formula & space group & functional & R_min at the reflectivity dip [%] \\
\hline
tetragonal Sn-Ta-Ir compound SnTa2Ir9 & P4/mmm & ML-r²SCAN & 52.2 \\
hexagonal La-Rh-Al compound LaRhAl & P-62m & ML-r²SCAN & 48.1 \\
TlLi6S4 & I4/mmm & ML-r²SCAN & 10.1 \\
rhombohedral Dy-Rh-Sn compound Dy5Rh12Sn7 & R-3m & ML-r²SCAN & 43.1 \\
cubic Li-Ni-Be compound LiNi2Be & Fm-3m & ML-r²SCAN & 49.2 \\
tetragonal Zr2Sb (zirconium antimonide) & I4/mmm & ML-r2SCAN+rVV10 & 39.2 \\
hexagonal Mg-Sn-Zn compound MgSnZn & P63/mmc & ML-r²SCAN & 67.3 \\
tetragonal Li4Lu3Sn6B9C8 & I4/mmm & ML-r²SCAN & 32.8 \\
tetragonal K8In2Te6AsPt2 & I-42m & ML-r2SCAN+rVV10 & 17.3 \\
rhombohedral Ag6CoGe (silver cobalt germanide) & R-3m & ML-r²SCAN & 58.1 \\
orthorhombic Sr-Pd-Tb compound SrPdTb2 & Pnma & ML-r²SCAN & 41.0 \\
cubic Sc-Ga-Au-Ag compound ScGaAuAg & F-43m & ML-r²SCAN & 42.6 \\
rhombohedral Y-Ti-Ru compound Y5TiRu6 & R-3m & ML-r²SCAN & 41.5 \\
monoclinic Ca-Ru-Zn compound Ca4RuZn & C2/c & ML-r²SCAN & 48.5 \\
Y2RuGa5 & Pbam & ML-r²SCAN & 52.2 \\
orthorhombic Ag2NiPdCu2Ga2 & Amm2 & ML-r²SCAN & 49.4 \\